Sr3Al2N4 (strontium aluminum nitride) (C2/m, no. 12), temp. 300 K | ML-DFT-r2SCAN | isotopically pure lattice thermal conductivity: 7.1 W/(m K)